Machine-learning estimates, not calculations

1. NaScO2(10-14) [R-3m] on MgV2O6(001) [C2/m]: surrogate r2SCAN+rVV10 interface separation energy 1.05 J m-2
2. Mg(0001) on corundum-structured Ga2O3(0001): surrogate r2SCAN+rVV10 (remark: this method failed a lab check: a work of adhesion's change between two substrates) work of interfacial separation per unit area 1.86 J m-2
3. P41212 Ti5Si4(001) on Pnnm CaBr2(010): surrogate r2SCAN+rVV10 (remark: this method failed a lab check: work of separation) interface separation energy 0.92 J m-2
4. NbGa3(112) [I4/mmm] on TaSb2(10-1) [C2/m]: surrogate r2SCAN+rVV10 interface separation energy 1.44 J m-2
5. V3B2(201) [P4/mbm] on As2S3(010) [P21/c]: surrogate r2SCAN+rVV10 (remark: this method failed a lab check: work of separation) interface separation energy 2.6 J m-2
6. LaMg(110) [Pm-3m] on AlInN2(100) [Pmc21] [wurtzite (11-20)]: surrogate r2SCAN+rVV10 (remark: this method failed a lab check: work of separation) interface separation energy 2.56 J m-2
7. Pt2Si(101) [I4/mmm] on MoTe2(001) [P21/m]: surrogate r2SCAN+rVV10 interface separation energy 0.9 J m-2
8. I-42d CuGaSe2(101) on Cmc21 SrBi2Ta2O9(110): surrogate r2SCAN+rVV10 interface separation energy 0.8 J m-2
9. Cu(111) on Mo2N(101): surrogate r2SCAN+rVV10 (remark: this method has passed no lab check, and failed one on pairs that react) work of interfacial separation per unit area 2.81 J m-2
10. F-43m Li2AgSb(110) on Fm-3m SrF2(110): surrogate r2SCAN+rVV10 interface separation energy 0.67 J m-2
11. HfIr3(100) [Pm-3m] on RuB2(110) [Pmmn]: surrogate r2SCAN+rVV10 interface separation energy 5.07 J m-2
12. Pt3Si(110) [C2/m] on RbTbSe2(10-14) [R-3m]: surrogate r2SCAN+rVV10 (remark: this method failed a lab check: work of separation) interface separation energy 1.07 J m-2
13. ZnPtF6(01-12) [R-3] on KTaO3(110) [Pm-3m]: surrogate r2SCAN+rVV10 interface separation energy 1.52 J m-2
14. P63mc CdBr2(0001) on Pnma SrY2O4(100): surrogate r2SCAN+rVV10 interface separation energy 0.31 J m-2
15. GdNbO4(010) [C2/c] on SrZnF4(112) [I41/a]: surrogate r2SCAN+rVV10 interface separation energy 1.33 J m-2
16. ZrSi(010) [Cmcm] on ZrS2(0001) [P-3m1]: surrogate r2SCAN+rVV10 (remark: this method failed a lab check: work of separation) interface separation energy 0.37 J m-2